Approximate values: calculated results with some random noise added.

If you need the E(impurity in Si₀.₅Ge₀.₅) − E(impurity in Si) for interstitial Li at the Si₀.₅Ge₀.₅/Si(001) interface (impurity sheet density 1.69×10¹⁴ cm⁻²) (remark: the alloy is an ordered stand-in), approximate DFT (r2SCAN) gives -0.1 eV.
If you need the migration barrier Em in the [0 1 0] direction for vacancy-assisted diffusion of substitutional carbon on oxygen sites in anatase titanium dioxide (I4₁/amd, #141, charge state 0), approximate DFT (r2SCAN) gives about 1.81 eV.
We report the approximate hybrid DFT (HSE06) trap level Et − Ev (2-/-) for a vacancy–tin defect pair (V_{C}–Sn_{C}) in diamond (carbon) as 3.3 eV.
According to approximate r2SCAN+rVV10, the work of separation for a cubic scandium nitride (100)/trigonal calcium iodide (0001) junction equals 0.32 J/m^2.
For monolayer germanium selenide supported on Td-WTe₂, the rigid work of separation at the approximate r2SCAN+rVV10 level of theory is about 0.56 J/m^2.
We report the approximate HSE06 + spin-orbit coupling VBO (GaAs − AlP₀.₈₁₂₅Sb₀.₁₈₇₅) for the gallium arsenide/AlSb₀.₁₈₇₅P₀.₈₁₂₅ heterojunction on GaAs(001) as about 0.5 eV.
System: Al on Mg's site next to Ti on Mg's site in MgO (Fm-3m); functional: approximate hybrid DFT (HSE06); Eb for neutral defects (energy cost of separating the pair): about 0.10 eV.
